{"compound": "ML GaTe on a Cd (0001) electrode", "method": "ML-r2SCAN+rVV10 with HSE06 band edges", "remark": "this method failed a lab check", "electron barrier [eV]": 0.36}
{"compound": "Sr3Y3Te8Pt2", "space_group": "Cm", "method": "ML-DFT (r2SCAN)", "shear modulus [GPa]": 19.1}
{"compound": "Y6ZnRu4Rh", "space_group": "P3m1", "method": "ML-DFT (r2SCAN)", "phonon-limited resistivity at 300 K [μΩ cm]": 19.8}
{"compound": "amorphous Si0.61La0.25Ta0.14O1.94", "method": "an ML model of a learned potential", "density [g/cm³]": 4.07}
{"compound": "CuAl3P2Te2", "space_group": "C2", "system": "temperature: 300", "method": "ML-DFT (r2SCAN)", "mean lattice thermal conductivity with one isotope of each element at 300 K by the Boltzmann equation in r2SCAN [W/(m K)]": 12.0}
{"compound": "Ca16Zn7Cu", "space_group": "Cm", "method": "ML-DFT (r2SCAN)", "plasma frequency [eV]": 2.28}
{"compound": "MgAl2SnP4", "space_group": "Pc", "system": "(2 1 0) surface plane", "method": "ML-r2SCAN+rVV10", "surface energy [J/m2]": 0.98}
{"compound": "junction between β-Al0.75Ga1.25O3 and β-Al1.5Ga0.5O3 grown on β-In0.25Ga1.75O3(010)", "method": "an ML model of a dielectric-dependent hybrid + SOC", "remark": "this method failed a lab check", "hole barrier from the first layer into the second [eV]": 0.17}